Rough figures, taken from calculations and perturbed at random

The B_Si-Pt_Si complex in diamond cubic Si in Fd-3m was studied in approximate HSE06, where its energy released by the reaction B_Si(-1) + Pt_Si(0) → B_Si–Pt_Si(-1) equals -0.06 eV.
Within approximate HSE06, a complex of the N monovacancy and interstitial H at nearest-neighbour separation in α-GaN (remark: the atom fills the vacancy) is found to have a transition level for +2/0 relative to the VBM of 2.5 eV.
A C_O substitution in monoclinic HfO2 was studied in approximate HSE06, where its +1/-2 ionization level above the VBM equals 3.11 eV.